Properties predicted by machine learning for real and hypothetical materials (not calculations).

* tetragonal Mg₂Ti₆GeS₃N₃ (P4/mbm), neutral sulfur monovacancy (V(S)), S-rich: ML-r2SCAN defect formation energy 3.73 eV
* CsAuCl₃(112) [I4/mmm] deposited on TiO₂(100) [P4₂/mnm]: ML-r²SCAN+rVV10 with HSE06 band edges valence band offset Ev(CsAuCl₃) − Ev(TiO₂) 1.41 eV
* monoclinic BaZr₅O₁₁ (P2₁/c): ML-r2SCAN enthalpy of formation -3.66 eV atom⁻¹
* triclinic AuSe₃ (P1): ML-HSE06+D3 estimated Eg 0.62 eV
* rhombohedral Ca₅ScFe₁₂Os₆B₁₂ (R-3m): ML-r2SCAN incompressibility 144 GPa
* Li6ScAs3 (R-3m), (0001) surface: ML-r2SCAN surface energy per unit area 0.43 J/m2
* (110)-oriented monoclinic C₄H₂ON₃ClF₆ surface (P2₁/c): ML-r2SCAN surface energy per unit area 0.06 J/m2
* BaAgScS3 (Cmcm), Ag migration by the vacancy mechanism, charge: 1, path: the easiest: ML-r²SCAN on a learned potential's paths migration barrier 1.35 eV